Machine-learning estimates, not calculations

Q: What does ML-HSE06 give for a pair made of In-site Fe and the vanadium interstitial in zinc-blende InP (space group #216) (remark: shallow levels aren't counted)?
A: The (+/0) CTL below the CBM is 0.39 eV.

Task: estimate the ML-predicted HSE06 result for substitutional Zr on the Al site next to Y occupying one Al site in α-Al2O3 (remark: shallow levels aren't counted).
Answer: E_C − ε(0/-1) 1.12 eV

Q: What does ML-estimated HSE06 give for the 1NN complex of the Ga interstitial with W substituting for Ga in hexagonal GaN (remark: shallow levels aren't counted)?
A: The energy of the +5/+4 transition below the conduction band bottom is 2.76 eV.